# Surrogate-model predictions for materials that may not exist

crystal; space group; case; theory; remark; result
AlAs1−xSbx (x = 0.375)/CdS1−xSex (x = 0.125) on Zn0.375Cd0.625Se(001); -; -; ML-HSE06 + SOC; this method failed a lab check; electron barrier from the first layer into the second -0.93 eV
La8CuN3; Immm; -; ML-DFT (r2SCAN); -; shear modulus 17.7 GPa
Hf4Po6O19; I23; -; ML-DFT (r2SCAN); -; energy of formation -2.11 eV per atom
F6LiPa; R-3; -; ML-r2SCAN0; -; static permittivity 6.18
Na3Ba3As2P; P-62m; -; ML-DFT (r2SCAN); -; bulk modulus 34.3 GPa
LaRhCuSi2; I-4m2; neutral Rh vacancy, Rh-rich; ML-DFT (r2SCAN); -; defect formation energy 2.09 eV
GaNi2SbTi2; I-42d; Ge replacing Sb, in the growth regime where the defect forms most readily; ML-r2SCAN with HSE06 band edges; further charges may be stable; formation energy with Fermi level in mid gap 0.43 eV
O6PbV2; Pnma; -; ML-hybrid DFT (HSE06); -; predicted band gap 3.39 eV